Source of all values: a machine-learned model estimating the named method's output, not calculations or measurements. Some random noise has been added.

Estimated r2SCAN+rVV10 film-substrate work of separation (including relaxation, with the impurity remaining on the surface where it is more stable) for tetragonal zirconia-structured ZrO₂ (101) covered first with 5.3 atoms/nm² of Cl and then with Na (110) (remark: this method failed a lab check: a work of adhesion's change between two substrates): 0.66 J/m^2.
Method: estimated HSE06; property: association energy (> 0 is attractive) for neutral defects; structure: the Hᵢ–Hf_Si pair in diamond cubic Si (Fd3̄m); value: 0.6 eV.
As for the Se_O–Co_Be pair in wurtzite beryllia (P63mc), the pair binding energy (isolated defects minus complex) for neutral defects with estimated HSE06 comes out at 1.6 eV.
Checked the estimated HSE06 binding energy (energy cost of separating the pair) for neutral defects for Y on In's site next to interstitial Na in bixbyite In2O3 (Ia-3) and got about 0.6 eV.
For Zn at an interstitial site at the interface of Ge (110) with an overlayer of V₃Ge (remark: an idealized interface), the segregation energy (final minus initial energy as the dopant leaves the semiconductor interior for the best interface site) at the estimated r2SCAN level of theory is -1.64 eV.
